Properties predicted by machine learning for real and hypothetical materials (not calculations).

compound, symmetry, functional, result
triclinic Mn₂₆H₃₆Y₂O₄, P1, ML-r²SCAN+rVV10 shifted to the HSE06 gap, refractive index at long wavelengths 2.76
Mn3Al2P4F32, P63/mmc, ML-r²SCAN+U, estimated gap slope with log volume 0.80 eV